ML-r²SCAN predicts that B10CaHfTa2V in P4mm has a reflectance (550 nm) of 49.5 %.

ML-r²SCAN gives Y3CuAu12 in P4/mmm a reflectance (550 nm) of 55.7 %.

ML-r²SCAN gives CeZn5 in P6/mmm a reflectance (550 nm) of 57.9 %.

ML-r²SCAN predicts that MgPt5Bi in P4/mmm has a reflectance (550 nm) of 67.6 %.

ML-r²SCAN predicts that Hf2Rh3Mg in P-3m1 has a reflectance (550 nm) of 38.3 %.

ML-r²SCAN predicts that MgPd5Sc4 in P4/mmm has a reflectance (550 nm) of 45.5 %.

ML-r²SCAN predicts that Ca3PtSn3 in C2/m has a reflectance (550 nm) of 46.3 %.

ML-r²SCAN gives BCa2Rh6 in Fm-3m a reflectance (550 nm) of 61.9 %.

ML-r2SCAN+rVV10 predicts that PtS6Ta2 in Cc has a reflectance (550 nm) of 30.4 %.

ML-r²SCAN gives Al4CaZr6 in C2/m a reflectance (550 nm) of 52.2 %.

ML-r²SCAN predicts that Mn3Pt2Rh3 in Cmmm has a reflectance (550 nm) of 63.5 %.

ML-r²SCAN gives Mg14RuZn in P-6m2 a reflectance (550 nm) of 77.5 %.

ML-r2SCAN+rVV10 gives Ba2CuF2S2 in P-4m2 a reflectance (550 nm) of 9.8 %.

ML-r²SCAN gives Au2TlZn in P63/mmc a reflectance (550 nm) of 71.7 %.

ML-r²SCAN predicts that VB4 in Pnnm has a reflectance (550 nm) of 45.3 %.

ML-r²SCAN predicts that Cu6Nb2Sc in P6/mmm has a reflectance (550 nm) of 64.5 %.

ML-r²SCAN gives Ni2Sr6Zn43 in C2 a reflectance (550 nm) of 68.8 %.

ML-r²SCAN predicts that Au4BaGa6In4 in P1 has a reflectance (550 nm) of 71.7 %.

ML-r²SCAN gives NbPN3 in Amm2 a reflectance (550 nm) of 25.7 %.

ML-r2SCAN+rVV10 gives NiY3 in Cmcm a reflectance (550 nm) of 53.5 %.

ML-r2SCAN+rVV10 gives SeSn2Te in R-3m a reflectance (550 nm) of 71.5 %.

ML-r²SCAN gives GaNi7Si2 in I4/mmm a reflectance (550 nm) of 60.1 %.

ML-r²SCAN predicts that Ga3MnRu2 in P4/mmm has a reflectance (550 nm) of 49.8 %.

ML-r²SCAN gives PtNb4In in P3m1 a reflectance (550 nm) of 59.6 %.